{"formula": "P4bm Ba2TiSi2O8(100) on Pnma Ca2GeO4(100)", "xc": "ML-r2SCAN+rVV10 with HSE06 band edges", "valence-band edge of Ba₂TiSi₂O₈ above that of Ca₂GeO₄ [eV]": -0.69}